Properties predicted by machine learning (not calculations)

With ML-DFT-r2SCAN, we obtain for V solute in hcp Co at 800 K a grain-boundary segregation free energy ΔG_seg of -0.2 eV.
With ML-DFT-r2SCAN, we obtain for Sr5Hf2Sn3O15 in Imma, #74 an average electron effective mass of 0.4 m_0.
Calculations on TaCo4Ga in C2/m, #12 with ML-r2SCAN, quasi-harmonic to first order yield a direction-averaged linear expansion coefficient αL(300 K) computed with the r2SCAN functional of 9 10⁻⁶/K.
Calculations on the (001) face of CaCuNiO4 in Pnma, #62 with ML-RPBE yield an adsorption energy of atomic hydrogen at the GGA-RPBE level of -1.8 eV.
With ML-DFT-r2SCAN, we obtain for amorphous SiO2/HfO2 with a mixed-oxide dipole layer (75% Pr, 25% Ge) (remark: a learned potential made the glass; this method failed a lab check; the HfO2 is largely crystalline) a gate threshold voltage shift of -0.49 V.
Calculations on Ca6TiO8 in Fm-3m with ML-DFT-r2SCAN yield a high-frequency relative permittivity of 3.5.
With ML-G0W0 with spin-orbit coupling, we obtain for Ba4SiTe2 in I-42d, #122 a predicted energy gap of 1.3 eV.
Calculations on Np2O2BrCl in P4mm with ML-DFT-HSE06 yield a predicted energy gap of 2.6 eV.